# Learned estimates of DFT results for known or invented materials (not calculations)

KTaO$_3$/LaLu$_{0.25}$Sc$_{0.75}$O$_3$ heterostructure on a (001) SrTiO$_3$ substrate
functional: an ML model of a dielectric-dependent hybrid + spin-orbit coupling
remark: this method failed a lab check
CBO (LaSc$_{0.75}$Lu$_{0.25}$O$_3$ − KTaO$_3$): 2.87 eV